Estimates for ideal, clean interfaces

| compound | functional | remark | W_sep [J m-2] |
|---|---|---|---|
| CaCl2 (100) covered by Ti4O5 (100) | ML-estimated r²SCAN+rVV10 | this method failed a lab check: work of separation | 1.07 |
| SmRh (110) covered by YSb (100) | ML-estimated r²SCAN+rVV10 | - | 1.54 |
| TiAl3 (101) covered by Ta (110) | ML-estimated r²SCAN+rVV10 | - | 3.81 |
| Ba3GeO (010) covered by HfIr3 (100) | ML-estimated r²SCAN+rVV10 | this method failed a lab check: work of separation | 1.56 |
| LaCuOS (101) covered by Rh (110) | ML-estimated r²SCAN+rVV10 | this method failed a lab check: work of separation | 2.14 |